Approximate values: calculated results with some random noise added.

We report the approximate r²SCAN+rVV10 with HSE06 band edges valence offset (film less substrate) for rhombohedral CdCN2(01-12) deposited on cubic PbSe(110) as about -0.96 eV.
For the (Al_{Ga} + V_{Zn}) complex in monoclinic InGaZnO4 (No. 10, chemically ordered alloy) (remark: the host may rearrange around Al_Ga–v_Zn(0); Al_Ga–v_Zn can rearrange into a lower defect), the approximate DFT-HSE06 metastable transition level below conduction band (0/-1) is about 1.73 eV.
In this work, the lowest energy found relative to the nearest pair (charge 0, 4.97 Å apart) for the (Ge_{Y} + N_{O}) complex in cubic Y2O3 (No. 206) at the approximate DFT-r2SCAN level is 1.27 eV.
At the approximate DFT-r2SCAN level, the activation energy of diffusion for migration of the Mn_{Rh}–V_{Rh} pair in cubic Rh (No. 225, fcc) is about 4.38 eV.
Estimated work of separation for Pm-3n Mo3Si(100) on Fm-3m CaTe(100) (remark: this method failed a lab check: work of separation) (approximate r²SCAN+rVV10): about 1.13 J/m².
For In0.5Al0.25Ga0.25As/AlAs0.9375Sb0.0625 on InP(001), the approximate HSE06 + SOC electron barrier from the first layer into the second is about 0.1 eV.
We consider the In0.5Al0.5As/In0.5Ga0.5As(001) heterojunction with an interfacial Cu interstitial (at a coverage of 1.44 × 10¹⁴ atoms cm⁻²), for which the approximate DFT-HSE06 segregation energy (from the interior of In0.5Ga0.5As) is about 0.02 eV.
Here the transition level below conduction band (0/-1) for the (C_{N} + P_{N}) complex in hexagonal GaN is given by approximate DFT-HSE06 as 1.99 eV.
We consider the (Mg_{Hf} + N_{O}) complex in m-HfO2, for which the approximate DFT-r2SCAN transition level above valence band (0/-3) is about 1.98 eV.
When the (In_{Ga} + V_{O}) complex in monoclinic Ga2O3 is treated with approximate DFT-HSE06, the binding energy (positive if they attract) (between neutral defects) is about 0.23 eV.
Using approximate r²SCAN (VASP, relaxed), we find that the segregation energy from the bulk for silicon contacted by amorphous Co0.50Si0.50 (sample 2) with Se in place of Si at site 1 of plane 2 (4 neighboring Si atoms) is -1.77 eV.
The value we adopt for the approximate r²SCAN+rVV10 with HSE06 band edges hole barrier from the lower sheet into the upper of a bilayer with MgPSe3 on top of GaTe (remark: this method failed a lab check: barrier for holes) is about 1.7 eV.
System: migration of the Fe interstitial in rhombohedral YOF (No. 166, rhombohedral, +1 charge state, unpaired electrons: 3); functional: approximate DFT-r2SCAN; upper bound on the migration barrier (in all three dimensions): 3.53 eV.
In this work, the binding energy (positive if they attract) (B_Si(-1) + P_Si(+1) → B_Si–P_Si(0)) for the (B_{Si} + P_{Si}) complex in zinc-blende Si0.5Ge0.5 (chemically ordered alloy) (remark: B_Si–P_Si(0) can rearrange into a lower defect; B_Si(-1) can rearrange into a lower defect; P_Si(+1) can rearrange into a lower defect) at the approximate DFT-HSE06 level is 0.68 eV.
Density functional theory with approximate DFT-r2SCAN puts the lowest energy found relative to the nearest pair (charge -4, 4.63 Å apart) for the (C_{O} + Mg_{Zr}) complex in monoclinic ZrO2 (No. 14) at about -0.52 eV.
The approximate DFT-r2SCAN number for the lowest energy found relative to the nearest pair (charge +2, 3.96 Å apart) of the (Cl_{O} + F_{O}) complex in alpha-Al2O3 (No. 167) is 0.1 eV.
With exchange and correlation described by approximate DFT-r2SCAN, the segregation energy (from the interior of Si) for substitutional Al on Ge or Si sites at the Si0.75Ge0.25/Si(001) interface (at a coverage of 1.69 × 10¹⁴ atoms cm⁻²) (remark: the alloy is an ordered stand-in) is -0.16 eV.
